Calculated results with some random noise added

1. polar orthorhombic HfO2, Sc_Hf-Ta_Hf pair: approximate HSE06 (remark: some electrons of Sc_Hf–Ta_Hf(-6) may be the host's own; Sc_Hf–Ta_Hf(-6) may not be converged; some electrons of Ta_Hf(-5) may be the host's own; Ta_Hf(-5) may not be converged) charge-conserving binding energy for Sc_Hf(-1) + Ta_Hf(-5) → Sc_Hf–Ta_Hf(-6) -0.52 eV